| Crystal | Symmetry | Theory | Result |
|---|---|---|---|
| YCoEu | Pnma, #62 | ML-r²SCAN | transverse elastic wave velocity v_t 1.69 km s⁻¹ |
| Ca(111) deposited on MgF2(110) | - | ML-r2SCAN+rVV10 | interfacial distance 1.83 angstrom |
| PbBiO2At | Cmcm | ML-r²SCAN | estimated min. direct gap 2.13 eV |
| Hf9Nb2Cr14Sn2 | P-3m1, #164 | ML-r²SCAN | visible light transmission (VLT) through a 10 nm film 18.0 % |